* rhombohedral Li2Sb6Pd14Ru3Rh18 [R3m, No. 160]: ML-r²SCAN formation enthalpy -0.18 eV/atom
* trigonal CrSb2O6 [P-31m, No. 162], T = 300 K: ML-r2SCAN+U lattice thermal conductivity without isotope scattering 19.6 W/m-K
* NiAl(110) on ZrSiO4(101) (zircon structure): ML-r2SCAN+rVV10 (remark: this method failed a lab check) reversible work per unit area to separate the interface into two free surfaces 1.28 J m-2
* (10-10)-oriented hexagonal Lu4InN3 surface [P6_3/mmc, No. 194]: ML-r²SCAN WF 2.94 eV
* amorphous Si79Mg12Y9 oxynitride with 37% N: ML-r²SCAN (remark: a learned potential made the glass) estimated electronic gap counting tail states 3.52 eV
* amorphous Hf20.6Zr9.9Mg6.3O55N8.2: ML-r2SCAN+rVV10 (remark: a learned potential made the glass) density (d) 7.71 g cm⁻³
* Hg0.6875Cd0.3125S0.8125Se0.1875/HgMgSe (Hg fraction 0.6875) heterojunction, strained to InP (001): ML-HSE06+SOC (remark: this method failed a lab check) valence band offset (Hg0.6875Cd0.3125S0.8125Se0.1875 relative to Hg0.6875Mg0.3125Se) -0.20 eV
* Cd5SeS4 [R3m], Tb on Cd's site: ML-r2SCAN+rVV10 with HSE06 band edges (remark: further charges may be stable; 4f levels left out) (+1/0) CTL above the VBM 1.66 eV